Learned estimates of DFT results for known or invented materials.

Crystal	Space group	Functional	ε$_{∞}$
monoclinic Be$_{2}$KF$_{5}$	C2	ML-HSE06 hybrid DFT	1.86
tetragonal strontium nickel molybdate	I4/m	ML-HSE06, on the structure from r²SCAN+U	4.70
rhombohedral LaBaLiTeO$_{6}$	R3	ML-r2SCAN meta-GGA	3.85
ScCrO4	C2221	ML-r²SCAN+U and HSE06	4.86